Learned estimates of DFT results for real and hypothetical materials (not calculations).

- La2ThScO6 in R-3, rhombohedral: ML-r²SCAN+U modulus of rigidity 57 GPa
- Rb2TlCu2GeSe7 in P21: ML-r2SCAN modulus of rigidity 9.3 GPa
- RbTl2Mg2 in I4/mmm: ML-r²SCAN+rVV10 modulus of rigidity 13.0 GPa
- Zr2MnNbRe2 in P-6m2, hexagonal: ML-r2SCAN modulus of rigidity 65 GPa